Formula	Method	Remark	Formation energy [eV/atom]
amorphous Si57B31Sr12 oxide	ML-r2SCAN+rVV10	a learned potential made the glass	-2.90
a-Si0.4Te0.48S0.12	ML-r2SCAN+rVV10	a learned potential made the glass	-0.06
a-P0.1Te0.62S0.28	ML-r2SCAN+rVV10	a learned potential made the glass	0.08
a-Ti0.63Ta0.37O2.185	ML-r2SCAN+rVV10	a learned potential made the glass	-3.18
amorphous niobium magnesium oxynitride (Mg/(Nb+Mg) = 0.08, N/(N+O) = 0.06)	ML-r2SCAN+rVV10	a learned potential made the glass	-2.77
amorphous Ge16Sn11Se73	ML-r2SCAN+rVV10	a learned potential made the glass	-0.18
a-Pb0.52La0.32Ti0.16O1.32	ML-r2SCAN+rVV10	a learned potential made the glass	-2.48
a-Hf0.69Si0.19Ti0.12O2	ML-r2SCAN+rVV10	a learned potential made the glass	-3.52
a-Bi0.36Sn0.33Zr0.31O1.82	ML-r2SCAN+rVV10	a learned potential made the glass	-2.30
a-Si0.68Ge0.22Zr0.1O2	ML-r2SCAN+rVV10	a learned potential made the glass	-2.75
a-B0.8Hf0.12Si0.08O1.6	ML-r2SCAN+rVV10	a learned potential made the glass	-2.73
amorphous niobium zirconium hafnium oxynitride (Zr/(Nb+Zr+Hf) = 0.34, Hf/(Nb+Zr+Hf) = 0.31, N/(N+O) = 0.42)	ML-r2SCAN+rVV10	a learned potential made the glass	-2.58
a-Al0.35Si0.33Sc0.32O1.665	ML-r2SCAN+rVV10	a learned potential made the glass	-3.30
amorphous Ga49Ag27Si16W8 oxide	ML-r2SCAN+rVV10	a learned potential made the glass	-1.98
a-Hf0.67B0.28Ti0.05O1.86	ML-r2SCAN+rVV10	a learned potential made the glass	-3.40
Fe0.74Cr0.22B0.04 amorphous alloy	ML-DFT (r2SCAN)	a learned potential made the glass	0.23